Predictions of a model fitted to DFT for real and hypothetical materials:

We ran ML-r2SCAN on monoclinic BaCa(TiO3)2 in No. 11 (at 300 K) and found that its isotopically pure κph is 2.83 W/(m·K). We ran ML-r²SCAN0 on monoclinic bismuth hafnium fluoride BiHfF7 in No. 4 and found that its optical dielectric constant is 2.31. We ran ML-r2SCAN on tetragonal strontium gold tin antimonide Sr2Au4Sn3Sb in No. 115 and found that its electron-phonon resistivity at 300 K is 32.0 μΩ cm. When amorphous Sr67Si26Sc7 oxide is calculated with ML-r2SCAN (remark: a learned potential made the glass), the ΔEf is -3.17 eV per atom.